crystal  symmetry  method  result
Bi2AsP2N3  #99  ML-r²SCAN+rVV10  shear modulus 37.6 GPa
K3Ta2MoO9  #12  ML-r²SCAN+U  hole mass 2.32 m_e